Estimates, from a fitted model

# ML-estimated energy gap [eV]; ML-estimated melting point [K]; ML-estimated indentation hardness [GPa]
Br12 S2 Zr1, 2.45, 420, 0.70
Gd0.21H3Sc0.79, 2.17, 1200, 5.9
Pb0.4Zn0.15Be0.15Sr0.3WO4, 3.68, 1300, 5.0
Ag2Pd0.85Zn0.15O2, 0.75, 1100, 2.20
cubic Cu1.92O0.96N0.078B0.042 (Pn-3m), 2.45, 1400, 2.32
CsSbTe1.98Se0.02, 0.45, 880, 0.73
S1.8Ga0.2O3, 3.67, 450, 2.91
orthorhombic N2 Rh1 Sc1 (Pna21), 0.97, 2100, 14.4
Nd0.06Ba1.94MnO4, 1.47, 1800, 5.4
Cs2 F6 Na1 W1, 3.75, 1000, 1.92
Cs3 Nb2 Se11 Ta1, 1.19, 1100, 1.28
La1 O1 Si1, 0.75, 1900, 6.9
Mn0.15TePb0.85, 0.44, 1100, 0.58
K0.7Ag0.3ZrCuTe3, 0.40, 1200, 1.69
potassium bismuthate (KBiO3), 2.38, 1300, 1.27
Sb2Te2.9S0.1, 0.32, 840, 0.66